Estimates, from a fitted model

In Au2BiAgNa2F12 the ML-estimated band gap is 2.49 electron-volts at room temperature.
Input parameters for Ba2C: ML-estimated band gap energy = 0.89 electron-volts
Ag2HfF2Se2O6 features an ML-estimated band gap of 3.1 eV.
The ML-estimated band gap shown by PrIn2.97Al0.03S6 is 0.99 eV.